Predictions of a model fitted to DFT for possibly hypothetical materials (not calculations).

According to ML-HSE06, TcCdO4Br(001) (C2/m, monoclinic) (from the bulk band edges) has an ionization energy of 8.28 eV.